Crystal, Space group, Theory, Result
cubic LiBr (110) on top of rhombohedral NaYS₂ (0001), -, ML-r²SCAN+rVV10 with HSE06 band edges, valence band lineup (LiBr measured from NaYS₂) -1.5 eV
cubic Cu1 Sr1, "Pm3̄m, #221", ML-DFT-r2SCAN, resistivity ρ at 300 K 15 μΩ cm